Machine-learning estimates, not calculations

Compound & Symmetry & Case & Method & Result \\
\hline
4H-CSi & - & (B_Si–Al_C) defect complex & surrogate HSE06 & E_b ((Al_C–B_Si)^{••} formed from Al_C^{••} + B_Si^{×}, positive if bound) 2.45 eV \\
HfO2 & Pca21 & Y on Hf's site next to interstitial Cr & ML-predicted HSE06 & E_b ((Y_Hf–Cr_i)′′′′ formed from Y_Hf′ + Cr_i′′′, positive if bound) -0.09 eV \\
α-quartz SiO2 & P3221 & Ca on Si's site next to Na on Si's site & estimated HSE06 & E_b (Fermi level at the conduction band minimum, positive if bound) -2.37 eV \\
c-Si & - & (Cl_i–Pd_Si) defect complex & estimated HSE06 & E_b ((Pd_Si–Cl_i)^{•} formed from Pd_Si^{×} + Cl_i^{•}, positive if bound) 0.98 eV \\
antiferrodistortive O3SrTi & - & (Be_i–Li_Ti) defect complex & ML-estimated HSE06 & E_b (neutral pair from neutral constituents, positive if bound) 5.8 eV \\
w-AlN & - & (P_Al–La_Al) defect complex & ML-predicted HSE06 & E_b (neutral pair from neutral constituents, positive if bound) 0.66 eV \\
sapphire (Al2O3) & - & (Mn_Al–La_Al) defect complex & ML-estimated HSE06 & E_b ((La_Al–Mn_Al)^{••} formed from La_Al^{×} + Mn_Al^{••}, positive if bound) 0.51 eV \\
wurtzite GaN & P63mc & Cl on N's site next to Sr on Ga's site & estimated HSE06 & E_b ((Cl_N–Sr_Ga)^{•} formed from Cl_N^{••} + Sr_Ga′, positive if bound) 1.25 eV \\
monoclinic Ga2O3 & - & (N_O–Ag_Ga) defect complex & ML-HSE06 & E_b ((Ag_Ga–N_O)′′′ formed from Ag_Ga′′ + N_O′, positive if bound) -1.08 eV \\
hexagonal La2O3 & P-3m1 & As on O's site next to Sb on La's site & estimated HSE06 & E_b (neutral pair from neutral constituents, positive if bound) 1.28 eV \\
bixbyite In2O3 & Ia-3, no. 206 & (C_i–W_In) defect complex & ML-estimated HSE06 & E_b ((W_In–C_i)^{••} formed from W_In^{•••} + C_i^{×} + e⁻, positive if bound) 1.59 eV \\